{"compound": "C13H14FMnO6", "space_group": "P-1", "method": "ML-r2SCAN + SOC", "valence spin splitting [meV]": 0.0}
{"compound": "Sb2TeSe2", "space_group": "I41md", "system": "neutral Sb vacancy, Sb-rich", "method": "ML-r2SCAN+rVV10", "change of net moment [μB]": 0.0}
{"compound": "Ti15Zn3BIr13", "space_group": "Cmmm", "method": "ML-r2SCAN", "largest spin moment within a sphere [μB]": 0.5}
{"compound": "Np2Tl3Sn3Sb6S16", "space_group": "P1, No. 1", "method": "ML-r2SCAN+rVV10", "hole mass (along c) [m_e]": 2.9}
{"compound": "KBiZnO3", "space_group": "Cmcm", "method": "ML-r2SCAN shifted to the HSE06 gap", "Abbe number": 20}
{"compound": "Y8Si3AsTe4", "space_group": "R-3m", "method": "ML-r2SCAN+rVV10", "Poisson ratio": 0.23}
{"compound": "PtInGa", "space_group": "F-43m, No. 216", "method": "ML-r2SCAN", "Debye temperature of the mean phonon frequency [K]": 230}
{"compound": "SrHf(AsO4)2", "space_group": "C2/m", "system": "(101) surface", "method": "ML-r2SCAN", "tensile surface stress averaged over directions [N/m]": 1.3}